Machine-learning estimates for known or invented materials.

CaNiTa(PO₄)₃ (R3, rhombohedral) was studied in ML-r²SCAN+U shifted to the HSE06 gap, where its efficiency of an ideal solar cell 0.5 μm thick by direct absorption equals 0.0 %.